Properties predicted by machine learning for possibly hypothetical materials (not calculations)

ML-r²SCAN+U predicts that SnPbO3 (space group P1) has an effective mass (holes) of 1.9 m₀.
ML-r²SCAN+rVV10 gives Fm-3m CaSe(100) on P-3m1 BaMg2Bi2(10-11) (remark: this method failed a lab check) a W_sep of 0.7 J/m².
ML-r²SCAN gives ScBi3Se6 (space group Pnnm) a mean κ_lat at 300 K with no phonon–isotope scattering (r2SCAN phonon BTE) of 0.7 W/m·K.
ML-r²SCAN predicts that amorphous Ta36Sb25Y22Al17 oxide (remark: a learned potential made the glass) has a ΔE_form of -2.9 eV atom⁻¹.
ML-r²SCAN with HSE06's shift predicts that amorphous Ta63Al37 oxide (remark: a learned potential made the glass; this method failed a lab check) has an estimated optical gap E_opt from Tauc extrapolation of 4.8 eV.
ML-r²SCAN+rVV10 predicts that CaSn3Ta2O12 (space group P2/c) has a bulk modulus of 157 GPa.
ML-r²SCAN with HSE06 band edges predicts that Se at the B position (Se(B)) in CaAlO4B (space group Ccc2) (remark: further charges may be stable) has an ε(0/+1) − E_v of 3.3 eV.
ML-r²SCAN gives AlGa2CuSr (space group I-4m2) a shear elastic modulus of 44 GPa.